Surrogate-model predictions

hexagonal La2O3, nearest-neighbour pair of substitutional In on the La site and one Zn atom in place of a host La atom | ML-HSE06 (remark: shallow levels aren't counted) | ε(0/-1) − E_V 0.89 eV
monoclinic HfO2 (P21/c), one Sn atom in place of a host Hf atom paired with the N-on-O substitution at nearest-neighbour distance | ML-predicted HSE06 (remark: shallow levels aren't counted) | (+4/+3) level measured from the valence band maximum 1.08 eV